# Learned estimates of DFT results for known or invented materials (not calculations)

InAlN (In content 25%)/In0.0625Al0.625Ga0.3125N heterojunction grown on GaN(10−10); ML-HSE06 with spin–orbit coupling (remark: this method failed a lab check); CBO (second layer − the first layer) 0.40 eV
K2TlMnO5 in Immm; ML-r2SCAN; E_f -1.49 eV per atom
Sn4Tl3CsS6 in P21; ML-HSE06; predicted electronic band gap 1.74 eV
C13H6O4S5 in Cm; ML-r2SCAN+rVV10; predicted electronic band gap 1.63 eV
amorphous Ta79Sc21 oxide; ML-r2SCAN+rVV10 (remark: a learned potential made the glass); E_form -3.17 eV per atom
AlTa3 in Fm-3m, (311) facet; ML-r2SCAN; workfunction 4.02 eV
InGaAs (In content 43.75%)/Cd0.5Mg0.5Se0.6875Te0.3125 heterojunction grown on InP(110); ML-HSE06 with spin–orbit coupling (remark: this method failed a lab check); VBO (first layer − the second layer) 0.64 eV
Ga7InSb8 in F-43m; ML-r2SCAN+rVV10 (remark: without LO-TO splitting); highest-frequency Γ mode without LO–TO splitting 228 cm⁻¹
Mn2BeF6 in Pnma; ML-r2SCAN+U; predicted electronic band gap 4.62 eV
ZnMn8Ta2La3 in C2/m, (010) facet; ML-r2SCAN; surface energy per unit area 1.35 J/m^2
RhTa3Ge2P in F-43m; ML-r2SCAN; predicted electronic band gap 0.00 eV
Sc3PtC4 in Immm, Pt and Sc on each other's sites, charge: 0; ML-r2SCAN; close anti-site pair energy 3.98 eV
LaIr4Ga6 in P-6m2; ML-r2SCAN; bulk modulus B 162 GPa
Sb(0001) coating on W-terminated W2B(001); ML-r2SCAN+rVV10 (remark: this method failed a lab check); W_sep 2.12 J/m^2
Rh16S7 in I-43m, (111) surface; ML-RPBE; ΔE_O (RPBE) 0.90 eV
LaAlGe in I41md; ML-HSE06; predicted electronic band gap 0.00 eV